## amorphous Ni61Ti39 oxide
ML-r2SCAN with HSE06's shift results
remark: a learned potential made the glass; this method failed a lab check
estimated E_g (Tauc): 3.94 eV

## a-Hf₂₁Sb₇Se₇₂
ML-r2SCAN with HSE06's shift results
remark: a learned potential made the glass; this method failed a lab check
estimated E_g (Tauc): 1.72 eV